Properties predicted by machine learning for materials that may not exist (not calculations).

amorphous As<sub>0.18</sub>Se<sub>0.2</sub>S<sub>0.62</sub> by ML-r2SCAN+rVV10 (remark: a learned potential made the glass) -> formation energy 0.05 eV/atom
amorphous Si60Al25Ba15 oxide by ML-r2SCAN+rVV10 (remark: a learned potential made the glass) -> formation energy -3.11 eV/atom